Machine-learning estimates, not calculations

Si, germanium on a lattice site neighboring phosphorus on a lattice site
functional: ML-HSE
E_b (isolated defects minus complex) for p-type limit, E_F = E_v: -0.01 eV

zinc-blende CdTe [F-43m], Al on Cd's site next to Al on Cd's site
functional: ML-estimated HSE
E_b (isolated defects minus complex) for Al_Cd (q = +1) + Al_Cd (q = +1) → (Al_Cd-Al_Cd) (q = +2): -0.26 eV

bixbyite In2O3 [Ia-3], N on O's site next to Ti on In's site
functional: ML-predicted HSE
E_b (isolated defects minus complex) for N_O (q = +1) + Ti_In (q = +1) → (N_O-Ti_In) (q = +2): 0.22 eV

GaN, substitutional scandium impurity at the gallium site neighboring an interstitial potassium atom
functional: surrogate HSE
E_b (isolated defects minus complex) for p-type limit, E_F = E_v: 0.15 eV

2H-MoS₂, substitutional potassium impurity at the molybdenum site neighboring a substitutional tin impurity at the molybdenum site
functional: surrogate HSE
E_b (isolated defects minus complex) for K_Mo (q = 0) + Sn_Mo (q = 0) → (K_Mo-Sn_Mo) (q = 0): 1.07 eV

AlN, substitutional iron impurity at the aluminum site neighboring a substitutional niobium impurity at the aluminum site
functional: ML-predicted HSE
E_b (isolated defects minus complex) for neutral defects: 1.51 eV

ZnSe, substitutional indium impurity at the zinc site neighboring an interstitial cobalt atom
functional: surrogate HSE
E_b (isolated defects minus complex) for neutral defects: 0.19 eV

GaAs, substitutional magnesium impurity at the gallium site neighboring an interstitial carbon atom
functional: ML-predicted HSE
E_b (isolated defects minus complex) for Mg_Ga (q = -1) + Cᵢ (q = +2) → (Mg_Ga-Cᵢ) (q = +1): 1.1 eV

monoclinic HfO2 [P21/c], interstitial Li next to interstitial N
functional: ML-predicted HSE
E_b (isolated defects minus complex) for neutral defects: 3.49 eV

theta-Al₂O₃, substitutional iodine impurity at the oxygen site neighboring a substitutional indium impurity at the aluminum site
functional: ML-estimated HSE
E_b (isolated defects minus complex) for I_O (q = -1) + In_Al (q = 0) → (I_O-In_Al) (q = -1): 0.69 eV

Ge, arsenic on a lattice site neighboring selenium on a lattice site
functional: ML-estimated HSE
E_b (isolated defects minus complex) for As_Ge (q = +1) + Se_Ge (q = +2) + e⁻ → (As_Ge-Se_Ge) (q = +2): -0.09 eV

ordered Hf₀.₅Zr₀.₅O₂ [#7], substitutional tantalum impurity at the hafnium site neighboring a substitutional tantalum impurity at the zirconium site, an ordered alloy
functional: surrogate HSE
E_b (isolated defects minus complex) for neutral defects: 0.37 eV

GaSb, substitutional niobium impurity at the gallium site neighboring an interstitial sodium atom
functional: ML-HSE
E_b (isolated defects minus complex) for neutral defects: 0.14 eV

alpha-quartz SiO2 [P3221], O on Si's site next to interstitial Li
functional: estimated HSE
E_b (isolated defects minus complex) for neutral defects: 5.33 eV

ZnO, substitutional lanthanum impurity at the zinc site neighboring an interstitial lithium atom
functional: ML-estimated HSE
E_b (isolated defects minus complex) for p-type limit, E_F = E_v: -0.37 eV

A-La₂O₃, substitutional titanium impurity at the lanthanum site neighboring a substitutional zirconium impurity at the lanthanum site
functional: ML-estimated HSE
E_b (isolated defects minus complex) for Ti_La (q = 0) + Zr_La (q = +1) → (Ti_La-Zr_La) (q = +1): 0.21 eV

zircon-type ZrSiO₄, substitutional niobium impurity at the silicon site neighboring a substitutional zinc impurity at the zirconium site
functional: ML-estimated HSE
E_b (isolated defects minus complex) for p-type limit, E_F = E_v: 0.18 eV

zincblende BN, substitutional antimony impurity at the boron site neighboring a nitrogen vacancy defect
functional: ML-HSE
E_b (isolated defects minus complex) for p-type limit, E_F = E_v: 0.29 eV

2H-WSe₂, interstitial oxygen atom neighboring an interstitial oxygen atom
functional: ML-HSE
E_b (isolated defects minus complex) for Oᵢ (q = 0) + Oᵢ (q = 0) → (Oᵢ-Oᵢ) (q = 0): 0.45 eV

β-Si₃N₄, interstitial carbon atom neighboring an interstitial hydrogen atom
functional: surrogate HSE
E_b (isolated defects minus complex) for n-type limit, E_F = E_c: -0.25 eV

4H-SiC, substitutional arsenic impurity at the silicon site neighboring a substitutional platinum impurity at the silicon site
functional: ML-estimated HSE
E_b (isolated defects minus complex) for As_Si (q = +1) + Pt_Si (q = 0) → (As_Si-Pt_Si) (q = +1): 0.06 eV

rutile SnO₂, substitutional silver impurity at the tin site neighboring a tin vacancy defect
functional: estimated HSE
E_b (isolated defects minus complex) for neutral defects: 2.16 eV

ZnTe [F-43m], F on Te's site next to interstitial O
functional: ML-estimated HSE
E_b (isolated defects minus complex) for F_Te (q = -1) + Oᵢ (q = 0) → (F_Te-Oᵢ) (q = -1): 0.75 eV

beta-Ga₂O₃ [#12], substitutional silicon impurity at the gallium site neighboring an interstitial iron atom
functional: surrogate HSE
E_b (isolated defects minus complex) for Si_Ga (q = +1) + Feᵢ (q = 0) → (Si_Ga-Feᵢ) (q = +1): -0.07 eV